tetragonal Ag2InSbTe4 [I-4]
functional: ML-r2SCAN+rVV10
energy separation between the two lowest conduction bands: 0.5 eV

monoclinic B2Ba8BiCa4Ni9O30 [P21/m]
functional: ML-r2SCAN+U
mean-field transition temperature T_MF: 169 K